Surrogate-model predictions

At the ML-HSE06 level, the Br_O-P_O pair in monoclinic HfO2 (P21/c) shows an energy released by the reaction Br_O(+1) + P_O(+5) → Br_O–P_O(+6) of -0.15 eV.

At the ML-estimated HSE06 level, As on Si's site next to interstitial Cl in 4H-SiC shows a binding energy (positive if they attract) (As_Si(+1) + Cl_i(+1) → As_Si–Cl_i(+2)) of -0.48 eV.